According to ML-r2SCAN+rVV10, La$_{6}$Te$_{3}$Se$_{4}$S$_{2}$ [P1] has an average LTC at 300 K excluding isotope scattering, from r2SCAN Boltzmann transport calculations of 1.4 W m-1 K-1.
According to ML-r2SCAN with HSE06 band edges, a B-site vacancy in Ca$_{6}$ScAl(BO$_{3}$)$_{6}$ [R$\bar{3}$] (remark: further charges may be stable) has a (0/1+) donor level above the valence band of 2.0 eV.
According to ML-DFT (r2SCAN), a dilute Co impurity in α-aluminium has a solution energy relative to the elemental solute of -0.7 eV.
According to ML-DFT (r2SCAN), HfNp4Se10 [I4/m] has a m$_{h}$* of 1.7 m_e.
According to ML-DFT (r2SCAN), CdSe$_{2}$O$_{5}$ [C2/c] has an average LTC at 300 K excluding isotope scattering, from r2SCAN Boltzmann transport calculations of 1.4 W m-1 K-1.
At the ML-DFT (r2SCAN) level, Hf$_{2}$RhZn$_{16}$ [R3m] shows a plasma frequency of 3.4 eV.
According to ML-HSE06+SOC, the Al$_{0.5}$Ga$_{0.5}$As/Al$_{0.9375}$Ga$_{0.0625}$As$_{0.9375}$P$_{0.0625}$ heterojunction, coherently strained to (110)-oriented GaAs (remark: this method failed a lab check) has a conduction band offset (Al$_{0.9375}$Ga$_{0.0625}$As$_{0.9375}$P$_{0.0625}$ relative to Al$_{0.5}$Ga$_{0.5}$As) of -0.2 eV.
According to ML-r2SCAN with HSE06 band edges, a Nb$_{3}$Au$_{2}$ contact on zinc sulfide (110) (remark: this method failed a lab check) has an electron Schottky barrier of 1.4 eV.